Surrogate-model predictions

With estimated r²SCAN+rVV10, we obtain for the K<sub>2</sub>PtS<sub>2</sub>(011)/gallium arsenide (100) interface a work of separation of 0.66 J/m².
Calculations on P6/mmm YbSi2(11-20) on P41212 Ti5Si4(100) with estimated r²SCAN+rVV10 yield a work of separation of 2.74 J/m².
Calculations on the tantalum(110)/ruthenium(0001) interface with estimated r²SCAN+rVV10 yield a work of separation of 5.72 J/m².
Calculations on the niobium monoboride (111)/palladium monogermanide (011) interface with estimated r²SCAN+rVV10 yield a work of separation of 2.98 J/m².
Calculations on the silver(111)/scandium chloride (0001) interface with estimated r²SCAN+rVV10 (remark: this method failed a lab check: work of separation) yield a work of separation of 0.33 J/m².
Calculations on Im-3m Ir3Ge7(100) on P63/mmc Mg(0001) with estimated r²SCAN+rVV10 yield a work of separation of 1.95 J/m².
Calculations on the titanium(10-11)/iron rhodium (110) interface with estimated r²SCAN+rVV10 yield a work of separation of 4.39 J/m².
With estimated r²SCAN+rVV10, we obtain for the PtCoO<sub>2</sub>(0001)/IrGe(101) interface a work of separation of 4.81 J/m².
Calculations on I4/mmm HfH2(112) on R-3 MgPdF6(01-12) with estimated r²SCAN+rVV10 (remark: this method failed a lab check: work of separation) yield a work of separation of 5.2 J/m².
Calculations on the cobalt(II) oxide (100)/barium bismuthate (111) interface with estimated r²SCAN+rVV10 yield a work of separation of 1.19 J/m².
With estimated r²SCAN+rVV10, we obtain for I-42m V3S(110) on I-43m Pd16S7(110) a work of separation of 3.09 J/m².
Calculations on Sr-terminated strontium molybdate(IV) (001) with an yttrium(0001) overlayer with estimated r²SCAN+rVV10 (remark: this method has passed no lab check, and failed one on pairs that react) yield a work of separation of 1.68 J/m².